Surrogate-model predictions

Sc6V2C7 in No. 225 / ML-HSE06 / estimated band gap 0.00 eV
B6H8Na2O11Se2 in Cm / ML-r2SCAN+rVV10 / electron effective mass 0.96 m_e
TiB3O8 in Cc / ML-HSE06 / electronic permittivity 2.77
Al35.3Ca15.8O9.3N39.6 glass / ML-r2SCAN with HSE06's shift (remark: a learned potential made the glass; this method failed a lab check) / estimated Tauc gap 3.66 eV